# ML estimates for real and hypothetical materials (not simulated directly)

* Zn8I2O15 (R-3c), Zn vacancy: ML-r2SCAN with HSE06 band edges (remark: further charges may be stable) (0/-1) thermodynamic transition level above the valence band edge 1.03 eV
* bixbyite-structured Sc2O3 (110)/W (110) interface: ML-r2SCAN+rVV10 with HSE06 band edges n-SBH 1.75 eV
* monoclinic MgWO4 (P2/c), chlorine-on-oxygen substitution (ClO): ML-r2SCAN with HSE06 band edges (remark: further charges may be stable) (+1/0) thermodynamic transition level above the valence band edge 3.78 eV
* cubic Ta3Ca (Fm-3m): ML-r²SCAN estimated energy band gap 0.00 eV